compound	space group	system	theory	remark	E(+/0) - E_VBM [eV]
yttrium copper oxide (YCuO₂)	P6₃/mmc, #194	H interstitial	ML-r2SCAN with HSE06 band edges	further charges may be stable	1.52
B7AsP6	R3	S on As's site	ML-r2SCAN+rVV10 with HSE06 band edges	further charges may be stable	1.77
magnesium barium sulfide (MgBaS₂)	Pmc2₁, #26	Ba-on-S antisite defect	ML-r2SCAN with HSE06 band edges	further charges may be stable	2.97
strontium carbide (Sr₂C₃)	Fdd2, #43	interstitial Sr	ML-r2SCAN with HSE06 band edges	further charges may be stable	1.58
InCu₂BSe₄	I-4, #82	Si atom occupying a B lattice site	ML-HSE06	further charges may be stable	1.66
Pb₂BiO₃Br	P321, #150	Br vacancy	ML-HSE06	further charges may be stable	2.74
lutetium tantalate (LuTaO₄)	P2/c, #13	Ir atom occupying a Ta lattice site	ML-r2SCAN with HSE06 band edges	further charges may be stable	1.57
barium tin sulfide (Ba₃SnS₄)	Pm-3m, #221	S-on-Sn antisite defect	ML-DD-RSH-CAM	further charges may be stable	0.09
mercury zinc sulfide (HgZnS₂)	Pmn2₁, #31	Ni interstitial	ML-DD-RSH-CAM	further charges may be stable	1.70
Y(CN2)F	Cmcm	V on C's site	ML-HSE06	further charges may be stable	1.47
arsenic trisulfide (As₂S₃)	C2/m, #12	S vacancy	ML-r2SCAN+rVV10 with HSE06 band edges	further charges may be stable	0.79
yttrium oxide (Y₂O₃)	Ia-3, #206	N atom occupying an O lattice site	ML-DD-RSH-CAM	further charges may be stable	2.98
aluminum telluride (Al₂Te₃)	C2/m, #12	Si atom occupying an Al lattice site	ML-r2SCAN with HSE06 band edges	further charges may be stable	0.95
cobalt calcium oxide (Co₃CaO₄)	Cmmm, #65	Sm atom occupying a Ca lattice site	ML-HSE06	further charges may be stable; 4f levels left out	3.10
Sr₉AsN₂F₉	R3, #146	F vacancy	ML-HSE06	further charges may be stable	1.41
Cs3LiP2O7	P31m	Cl on P's site	ML-HSE06	further charges may be stable	1.98